ML estimates for real and hypothetical materials (not calculations):

ML-r²SCAN+rVV10 with HSE06 band edges predicts that P63/mmc SrIn2P2(0001) on R-3m Ba3V2O8(0001) has a VBO (SrIn2P2 − Ba3V2O8) of 3.5 eV. ML-r²SCAN+rVV10 with HSE06 band edges gives NdAlO3(11-20) on a ScAlN2(010) [wurtzite (10-10)] substrate (remark: 4f levels left out) a VBO (NdAlO3 − ScAlN2) of -2.2 eV. ML-r²SCAN+rVV10 with HSE06 band edges gives Pnma LaRhO3(110) on R-3m RbHoSe2(10-14), fit 3 (remark: 4f levels left out) a VBO (LaRhO3 − RbHoSe2) of -0.5 eV. ML-r²SCAN+rVV10 with HSE06 band edges predicts that SiC2N4(110) on a Sr2Ge(100) substrate has a VBO (SiC2N4 − Sr2Ge) of -3.3 eV.